Machine-learning estimates, not calculations

compound; space group; system; functional; result
beta-Ga2O3; C2/m; interstitial N next to interstitial N; ML-HSE; binding energy of the complex for neutral pair from neutral constituents (energy cost of separating the pair) 1.74 eV
alpha-SnO; -; Y-on-Sn substitution adjacent to a Sr-on-Sn substitution; estimated HSE; binding energy of the complex for Sr_Sn⁰ + Y_Sn⁺ ⇌ (Sr_Sn-Y_Sn)⁺ (energy cost of separating the pair) -0.02 eV
h-BN; P6_3/mmc; P-on-N substitution adjacent to a C-on-B substitution; ML-estimated HSE; binding energy of the complex for Fermi energy at mid-gap (energy cost of separating the pair) 1.05 eV
baddeleyite (ZrO2); -; N-on-O substitution adjacent to an In-on-Zr substitution; estimated HSE; binding energy of the complex for In_Zr⁻ + N_O⁵⁺ ⇌ (In_Zr-N_O)⁴⁺ (energy cost of separating the pair) 1.61 eV
tetragonal SrTiO3; -; P-on-O substitution adjacent to an Ag-on-Sr substitution; ML-predicted HSE; binding energy of the complex for Ag_Sr⁻ + P_O⁻ ⇌ (Ag_Sr-P_O)²⁻ (energy cost of separating the pair) 0.63 eV
4H-SiC; -; La-on-Si substitution adjacent to a B-on-Si substitution; ML-estimated HSE; binding energy of the complex for neutral pair from neutral constituents (energy cost of separating the pair) 1.64 eV
molybdenite (MoS2); P6_3/mmc; S-site vacancy adjacent to an In-on-Mo substitution; ML-estimated HSE; binding energy of the complex for neutral pair from neutral constituents (energy cost of separating the pair) 0.65 eV
rhombohedral LaAlO3; R-3c; Ga on La's site next to Mn on La's site; estimated HSE; binding energy of the complex for neutral pair from neutral constituents (energy cost of separating the pair) 0.33 eV